Machine-learning estimates for known or invented materials (not simulated directly)

Calculations on amorphous Ni-Fe-B (43 at.% Fe and 11 at.% B, balance Ni) with ML-DFT (r2SCAN) (remark: a learned potential made the glass) yield a ρ of 8.1 g/cm^3.
Calculations on amorphous niobium germanium zirconium gallium oxide (Nb0.42Ge0.36Zr0.12Ga0.1O2.16) with ML-r2SCAN+rVV10 (remark: a learned potential made the glass) yield a ρ of 4.3 g/cm^3.
With ML-r2SCAN+rVV10, we obtain for amorphous Ge-Nb-Bi-O (cation ratio Ge:Nb:Bi = 80:14:6) (remark: a learned potential made the glass) a ρ of 4.0 g/cm^3.
With ML-DFT (r2SCAN), we obtain for amorphous W-B-Nb (22 at.% B and 4 at.% Nb, balance W) (remark: a learned potential made the glass) a ρ of 16.5 g/cm^3.
With ML-r2SCAN+rVV10, we obtain for amorphous Si62Y16Ga11Al11 oxide (remark: a learned potential made the glass) a ρ of 3.1 g/cm^3.
Calculations on amorphous Y-Al-Bi-O (cation ratio Y:Al:Bi = 57:30:13) with ML-r2SCAN+rVV10 (remark: a learned potential made the glass) yield a ρ of 5.3 g/cm^3.
With ML-DFT (r2SCAN), we obtain for amorphous Ta-Mo-W (38 at.% Mo and 5 at.% W, balance Ta) (remark: a learned potential made the glass) a ρ of 14.2 g/cm^3.
Calculations on amorphous Te-Se-Ge (23 at.% Se and 15 at.% Ge, balance Te) with ML-r2SCAN+rVV10 (remark: a learned potential made the glass) yield a ρ of 5.2 g/cm^3.
Calculations on amorphous gallium lanthanum niobium zirconium oxide (Ga0.34La0.26Nb0.22Zr0.18O1.81) with ML-r2SCAN+rVV10 (remark: a learned potential made the glass) yield a ρ of 5.4 g/cm^3.
Calculations on amorphous Zn-Si-Sn-O (cation ratio Zn:Si:Sn = 78:12:10) with ML-r2SCAN+rVV10 (remark: a learned potential made the glass) yield a ρ of 5.3 g/cm^3.
Calculations on amorphous Ni-Fe-P (37 at.% Fe and 21 at.% P, balance Ni) with ML-DFT (r2SCAN) (remark: a learned potential made the glass) yield a ρ of 7.6 g/cm^3.
Calculations on amorphous HfBaGeON (28.8 at.% Hf, 5.4 at.% Ba, 4.7 at.% Ge, 38.5 at.% O and 22.6 at.% N) with ML-r2SCAN+rVV10 (remark: a learned potential made the glass) yield a ρ of 8.4 g/cm^3.
With ML-r2SCAN+rVV10, we obtain for amorphous As-Ge-Te-Sn (20 at.% Ge, 20 at.% Te and 16 at.% Sn, balance As) (remark: a learned potential made the glass) a ρ of 5.5 g/cm^3.
With ML-r2SCAN+rVV10, we obtain for amorphous hafnium tantalum bismuth oxide (Hf0.38Ta0.33Bi0.29O2.02) (remark: a learned potential made the glass) a ρ of 8.7 g/cm^3.
Calculations on amorphous Se-Ga-Sb (9 at.% Ga and 7 at.% Sb, balance Se) with ML-r2SCAN+rVV10 (remark: a learned potential made the glass) yield a ρ of 4.5 g/cm^3.
Calculations on amorphous In40Hf31Ta19Al10 oxide with ML-r2SCAN+rVV10 (remark: a learned potential made the glass) yield a ρ of 7.7 g/cm^3.